{"compound": "SnGe₂Se₃", "space_group": "No. 11", "method": "ML-r²SCAN+rVV10", "vib. free energy (600 K) [meV atom⁻¹]": -214}
{"compound": "Lu2MgPbSeO7", "space_group": "P41", "method": "ML-r2SCAN", "ν": 0.288}
{"compound": "strontium rubidium fluoride (Sr₅Rb₂F₁₂)", "space_group": "No. 12", "method": "ML-r²SCAN shifted to the HSE06 gap", "ideal solar cell efficiency η (thickness L = 0.5 μm, direct absorption) [%]": 0.0}
{"compound": "Sc-Rh compound Sc₂Rh", "space_group": "No. 62", "method": "ML-r2SCAN", "max. plasma freq. [eV]": 2.86}